Estimates, from a fitted model

For each compound: ML-estimated melting point [K]; ML-estimated Young's modulus [gigapascals]; ML-estimated thermal conductivity λ [W/(m K)]
EuI3 = 841 22 0.95
KSn$_{4}$ = 636 30 16.5
Ca3As2 = 1797 61 2.84
Cr$_{3}$GaSb$_{7}$ = 1008 100 2.24
Cs3NdTl3Br9 = 817 17 0.257
Na2CdTe4Sn = 942 22 0.57
SbF2 = 610 34 1.80
H$_{5}$RuC$_{5}$NO$_{4}$F = 481 20 1.78
TcSb = 1702 180 14.7
Tl$_{9}$SbSe$_{6}$ = 720 26 0.312
P63/mmc PCl5 = 251 11 1.29
InCl3 = 681 20 1.69
Tl$_{2}$Sn(NbSe$_{3}$)$_{2}$ = 1119 51 0.71
Nb$_{0.9}$Ca$_{0.1}$C$_{0.91}$ = 3043 440 25.4
PtP = 1382 160 19.7
Cs$_{3}$NdBr$_{4}$Cl$_{2}$ = 1028 18 0.490
CaCu2 = 981 63 83
Ba$_{2}$Ge$_{0.7}$O$_{0.3}$ = 1255 33 0.488
Be$_{2}$Si = 1617 240 41.9
BrSb = 538 20 1.03
Tm$_{26}$Ru$_{8}$Cd$_{9}$ = 1331 90 7.1
LaTeFeS2 = 1453 74 1.36
LiLuS$_{2}$ (Pna2$_{1}$, no. 33) = 1856 90 3.42
Nb0.9La0.1C0.87 = 2905 380 20.8